According to ML-r2SCAN meta-GGA, Cu75W14Ta6Zr5 glass (remark: a learned potential made the glass) has a mass per unit volume of 11.09 g/cm3. At the ML-r²SCAN+rVV10 level, Si0.62Al0.16Zr0.14Sr0.08O0.736N0.736 glass (remark: a learned potential made the glass) shows a mass per unit volume of 3.44 g/cm3.